# Output of a DFT surrogate for materials that may not exist

compound & space group & system & method & ionization energy [eV] \\
\hline
La3NS3 & Pnma, No. 62 & (100)-oriented surface & ML-r²SCAN+D4 & 4.96 \\
CrV3S6 & P1, No. 1 & (001)-oriented surface & ML-r²SCAN & 5.07 \\
YC3P3O9NH10 & P-1, No. 2 & (11-2)-oriented surface & ML-r²SCAN & 6.73 \\
CaTlPTe & P63mc, No. 186 & (11-20)-oriented surface & ML-r²SCAN+rVV10 & 4.59 \\
CaGa2P2O7 & P1, No. 1 & (001)-oriented surface & ML-r²SCAN & 6.18 \\
platinum(II) sulfide (PtS) & P42/mmc, No. 131 & (101)-oriented surface & ML-r²SCAN & 5.69 \\
NaOH & Cmc21 & (010) surface & ML-r²SCAN & 4.67 \\
RbYGe4Se3S3 & Cm, No. 8 & (120)-oriented surface & ML-r²SCAN+rVV10 & 4.63 \\